{"formula": "orthorhombic Na2ZnF4 (sodium zinc fluoride)", "sg": "Pbam", "case": "(111) slab", "xc": "ML-r2SCAN", "specific surface energy [J m⁻²]": 0.52}
{"formula": "cubic Ba2CeSnO6 (barium cerium tin oxide)", "sg": "Fm-3m", "xc": "ML-r2SCAN", "ΔH_f [eV/atom]": -2.98}